# Values estimated by a neural network for real and hypothetical materials (not calculations)

| Formula | Theory | Remark | ΔVth [V] |
|---|---|---|---|
| SiO₂/HfO₂ (amorphous, oxide dipole layer with Cs/Sr = 75/25) | ML-r²SCAN | a learned potential made the glass; this method failed a lab check; the HfO2 is largely crystalline | -2.06 |